Estimates for ideal, clean interfaces

At the ML-r2SCAN+rVV10 level, I41/amd Sn (100) on top of P63/mmc SrAgP (10-10) (remark: this method failed a lab check: work of separation) shows a separation work of 0.9 J/m².
According to ML-r2SCAN+rVV10, Pm-3m CsHgF3 (110) on top of Ibam Ba2ZnAs2 (010) has a separation work of 1.5 J/m².
According to ML-r2SCAN+rVV10, Pm-3m TmTl (111) on top of Fddd TiGe2 (010) has a separation work of 2.7 J/m².
At the ML-r2SCAN+rVV10 level, I41/amd Sn (110) on top of R-3m RbHoS2 (11-20) (remark: this method failed a lab check: work of separation) shows a separation work of 0.7 J/m².
According to ML-r2SCAN+rVV10, P6/mmm ScB2(10-11) on Im-3m Nb(110) has a separation work of 4.1 J/m².
At the ML-r2SCAN+rVV10 level, P4/mmm FePt (001) on top of Fm-3m PtSn2 (111) shows a separation work of 2.4 J/m².
At the ML-r2SCAN+rVV10 level, P6/mmm YCu5 (11-21) on top of Pm-3m HoRh (111) shows a separation work of 3.2 J/m².
At the ML-r2SCAN+rVV10 level, Fm-3m NbN(100) on P63/mmc Sr(0001) shows a separation work of 1.2 J/m².
At the ML-r2SCAN+rVV10 level, Im-3m Ta(110) on P63/mmc Al5C3N(0001) (remark: this method failed a lab check: work of separation) shows a separation work of 2.2 J/m².
According to ML-r2SCAN+rVV10, Pm-3m YbIn(110) on Pm-3m Rb3AuO(110) (remark: this method failed a lab check: work of separation) has a separation work of 0.9 J/m².
At the ML-r2SCAN+rVV10 level, I4/mmm WSi2(101) on Fm-3m GeTe(110) (remark: this method failed a lab check: work of separation) shows a separation work of 1.4 J/m².
At the ML-r2SCAN+rVV10 level, Fm-3m Rh(110) on P2/c InTaO4(110) (remark: this method failed a lab check: work of separation) shows a separation work of 1.6 J/m².
According to ML-r2SCAN+rVV10, P6/mmm TiB2(10-11) on P42/mnm MgF2(101) (remark: this method failed a lab check: work of separation) has a separation work of 1 J/m².
At the ML-r2SCAN+rVV10 level, I4/mcm TiSb2 (101) on top of Fm-3m Na2S (110) (remark: this method failed a lab check: work of separation) shows a separation work of 0.7 J/m².
At the ML-r2SCAN+rVV10 level, R-3m CuInO2 (01-12) on top of I-42d AgInSe2 (110) shows a separation work of 0.9 J/m².
At the ML-r2SCAN+rVV10 level, Cmce CoGe2 (111) on top of Fd-3m SrPd2 (100) shows a separation work of 2.5 J/m².